# Surrogate-model predictions for known or invented materials (not simulated directly)

With ML-r2SCAN+U, we obtain for NiGe(LaO3)2 [R-3] (at 300 K) a 4ph percentage of the scattering rate of heat-carrying modes of 14.7. Calculations on Ra2InSbO6 [Fm-3m] (at 300 K) with ML-DFT (r2SCAN) yield a 4ph percentage of the scattering rate of heat-carrying modes of 11.8. Calculations on SrIn₂Se₂S₂ [Cccm] (absolute temperature 300 K) with ML-r2SCAN+rVV10 yield a 4ph percentage of the scattering rate of heat-carrying modes of 8.5. With ML-DFT (r2SCAN), we obtain for LaVO₄ (lanthanum vanadium oxide) [I4₁/amd] (absolute temperature 300 K) a 4ph percentage of the scattering rate of heat-carrying modes of 8.8. Calculations on CaCdSn₂Te₂O₁₂ [R3̄m] (absolute temperature 300 K) with ML-DFT (r2SCAN) yield a 4ph percentage of the scattering rate of heat-carrying modes of 6.7. With ML-DFT (r2SCAN), we obtain for HgS [P42/mnm] (at 300 K) a 4ph percentage of the scattering rate of heat-carrying modes of 41.7. With ML-r2SCAN+rVV10, we obtain for Fr₂NaPaSe₄ (francium sodium protactinium selenide) [P2/m] (absolute temperature 300 K) a 4ph percentage of the scattering rate of heat-carrying modes of 17.5. With ML-DFT (r2SCAN), we obtain for MoO₃ (molybdenum oxide) [P1̄] (absolute temperature 300 K) a 4ph percentage of the scattering rate of heat-carrying modes of 9.6. With ML-DFT (r2SCAN), we obtain for Al₂ZnSi₂B₄O₁₄ [P1] (absolute temperature 300 K) a 4ph percentage of the scattering rate of heat-carrying modes of 6.7. With ML-DFT (r2SCAN), we obtain for Sr₂Ge (strontium germanide) [Pnma] (absolute temperature 300 K) a 4ph percentage of the scattering rate of heat-carrying modes of 10.1. With ML-DFT (r2SCAN), we obtain for OsAsO [P2₁3] (absolute temperature 300 K) a 4ph percentage of the scattering rate of heat-carrying modes of 2.53. Calculations on double perovskite Ba₂InSbO₆ (absolute temperature 300 K) with ML-DFT (r2SCAN) yield a 4ph percentage of the scattering rate of heat-carrying modes of 17.0.